Crystal  Functional  Remark  CBO (In<sub>0.0625</sub>Ga<sub>0.9375</sub>As<sub>0.125</sub>Sb<sub>0.875</sub> − In<sub>0.25</sub>Ga<sub>0.75</sub>As<sub>0.3125</sub>Sb<sub>0.6875</sub>) [eV]
In<sub>0.25</sub>Ga<sub>0.75</sub>As<sub>0.3125</sub>Sb<sub>0.6875</sub>/In<sub>0.0625</sub>Ga<sub>0.9375</sub>As<sub>0.125</sub>Sb<sub>0.875</sub> heterojunction, coherently strained to (001)-oriented GaSb  ML-HSE06 with spin–orbit coupling  this method failed a lab check  0.19